Surrogate-model predictions

Formula, Theory, Remark, Work of separation [J/m²]
Pm-3m ScAl3(100) with a Pm-3m HoRh(100) overlayer, ML-r2SCAN+rVV10, -, 4.09
Ir(111) on TaB(111) (CrB structure), ML-r2SCAN+rVV10, "this method has passed no lab check, and failed one on pairs that react", 5.25
Fm-3m K2Pt(110) with a Pm-3m PrB6(111) overlayer, ML-r2SCAN+rVV10, this method failed a lab check: work of separation, 1.04
I-42d CaGeN2(110) with a Pm-3m TbZn(110) overlayer, ML-r2SCAN+rVV10, this method failed a lab check: work of separation, 2.21
F-43m LiZnP(110) with a Fm-3m NaBr(100) overlayer, ML-r2SCAN+rVV10, -, 0.29
Fm-3m Rb2Se(111) with a P-6m2 NbN(10-10) overlayer, ML-r2SCAN+rVV10, this method failed a lab check: work of separation, 0.4
P63/mmc Ru(10-10) on Fm-3m TbAs(100), ML-r2SCAN+rVV10, -, 3.17
Imma SiB3(010) with a Fm-3m HoAs(100) overlayer, ML-r2SCAN+rVV10, this method failed a lab check: work of separation, 1.74
Ima2 Ba2In2O5(100) with a P2_13 CoSi(110) overlayer, ML-r2SCAN+rVV10, this method failed a lab check: work of separation, 2.87
I-42d CuAlSe2(110) with a Fm-3m Rh(100) overlayer, ML-r2SCAN+rVV10, this method failed a lab check: work of separation, 2.48
P2_1/c LaVO4(010) with a C2/m TaAs2(20-1) overlayer, ML-r2SCAN+rVV10, this method failed a lab check: work of separation, 0.67
Cmc2_1 HfGeTe4(010) with a Pm-3m ZrRu(100) overlayer, ML-r2SCAN+rVV10, this method failed a lab check: work of separation, 2.47
R-3m Ca2PI(10-14) with a Fm-3m VH2(110) overlayer, ML-r2SCAN+rVV10, this method failed a lab check: work of separation, 1.19
Fd-3m Y2Ti2O7(100) with a Fm-3m Al(100) overlayer, ML-r2SCAN+rVV10, this method failed a lab check: work of separation, 1.35
R-3m PtCoO2(0001) on Fm-3m HfO2(111), ML-r2SCAN+rVV10, this method failed a lab check: work of separation, 2.36
F-43m ZnS(100) with a Pnnm FeSe2(101) overlayer, ML-r2SCAN+rVV10, -, 0.44
Pbcn V2C(010) with a Pm-3m YbHg(111) overlayer, ML-r2SCAN+rVV10, -, 2.54
P4_2/mnm RuIn3(001) with a Pm-3n V3Sb(110) overlayer, ML-r2SCAN+rVV10, this method failed a lab check: work of separation, 3.53
I-42d CuAlSe2(110) with a Pm-3m YbPd(110) overlayer, ML-r2SCAN+rVV10, this method failed a lab check: work of separation, 1.41
Fm-3m Xe(110) on R-3m CsICl2(01-12), ML-r2SCAN+rVV10, -, 0.11
Pmmn RuB2(110) with a P6/mmm HfB2(0001) overlayer, ML-r2SCAN+rVV10, -, 5.89
P6_3/mmc LaSeF(0001) with an I222 Ag2BaSnSe4(010) overlayer, ML-r2SCAN+rVV10, -, 0.64
CuAu(101) on a rhenium diboride-structured ReB2(10−10) substrate, ML-r2SCAN+rVV10, "this method has passed no lab check, and failed one on pairs that react", 3.34
Im-3m Mo(111) with a Fm-3m YH2(111) overlayer, ML-r2SCAN+rVV10, -, 2.28
Ibam SiSe2(110) on P4/nmm AgLaOS(001), ML-r2SCAN+rVV10, -, 0.52
P6/mmm BaAg5(10-10) on Pm-3m YAg(111), ML-r2SCAN+rVV10, -, 2.2
Fd-3m MgCu2(110) with a P-3m1 Zr5Te6(11-20) overlayer, ML-r2SCAN+rVV10, -, 1.96
P6_3/mmc LiO(0001) with a Cmcm DyCl3(001) overlayer, ML-r2SCAN+rVV10, -, 0.51
P-421c Pd4S(100) on Fd-3m MgIn2S4(100), ML-r2SCAN+rVV10, this method failed a lab check: work of separation, 1.86
Cmcm TiSi2(010) on Pm-3m TbHg(100), ML-r2SCAN+rVV10, -, 3.53
Fm-3m Yb(100) with a P-3m1 Ti2O(10-10) overlayer, ML-r2SCAN+rVV10, -, 2.31
P6_3/mmc K3Bi(0001) with a Fm-3m TaC(100) overlayer, ML-r2SCAN+rVV10, this method failed a lab check: work of separation, 0.54